Surrogate-model predictions

Nb3Se4 (10-10) (P63/m)/TiAl3 (101) (I4/mmm) / ML-estimated r2SCAN+rVV10 / work per unit area to separate the interface into two free surfaces: 1.83 J m⁻²
Ti2Se (100) (Pnnm)/Ca3BiN (110) (Pm-3m) / ML-estimated r2SCAN+rVV10 (remark: this method failed a lab check: work of separation) / work per unit area to separate the interface into two free surfaces: 1.1 J m⁻²
ThRh3 (110) (Pm-3m)/Nb3B4 (001) (Immm) / ML-estimated r2SCAN+rVV10 / work per unit area to separate the interface into two free surfaces: 5.17 J m⁻²
SrMg (110) (Pm-3m)/PtGe (011) (Pnma) / ML-estimated r2SCAN+rVV10 / work per unit area to separate the interface into two free surfaces: 2.23 J m⁻²
Mo (110) (Im-3m)/NdMg2 (111) (Fd-3m) / ML-estimated r2SCAN+rVV10 / work per unit area to separate the interface into two free surfaces: 2.98 J m⁻²
CsBr (100) (Pm-3m)/TlCl (100) (Pm-3m) / ML-estimated r2SCAN+rVV10 / work per unit area to separate the interface into two free surfaces: 0.35 J m⁻²
Li3TaO4 (001) (C2/c)/RbAu (100) (Pm-3m) / ML-estimated r2SCAN+rVV10 / work per unit area to separate the interface into two free surfaces: 0.45 J m⁻²
R3m InSe(0001) on P42/mnm TiO2(100) / ML-estimated r2SCAN+rVV10 / work per unit area to separate the interface into two free surfaces: 0.2 J m⁻²